Formula; Symmetry; Functional; Result
Mg4As6P12Se; I-43m; ML-r2SCAN; mean atomic volume 23.4 Å3/atom
K3AcU2O9; P-3m1; ML-r2SCAN; valence-band density-of-states effective mass 5.1 m0
SnAs3Se6; R3; ML-rev-vdW-DF2; N(E_F) 0.368 per eV per atom
Ca2Pt2Ge3; Cmcm; ML-r2SCAN; lowest bare plasma energy over all polarisations 2.46 eV